{"formula": "orthorhombic Li-Cu-Ag-Au compound Li7Cu21Ag3Au9", "sg": "Fmmm", "xc": "ML-r²SCAN", "incompressibility [GPa]": 115}
{"formula": "Si0.8Tm0.2O1.63N0.18 deposited on InAs", "xc": "ML-r²SCAN with hybrid band edges", "remark": "a learned potential made the glass; this method failed a lab check; 4f levels left out", "conduction band discontinuity ΔEc (positive if higher in the insulator) [eV]": 4.48}
{"formula": "Li4Ca3Ti2N6", "sg": "C2/m", "xc": "ML-r²SCAN", "electron effective mass [m_0]": 1.14}
{"formula": "amorphous Al79Si21 oxynitride with 48% N", "xc": "ML-r²SCAN+rVV10", "remark": "a learned potential made the glass", "energy of formation ΔEf [eV atom⁻¹]": -2.21}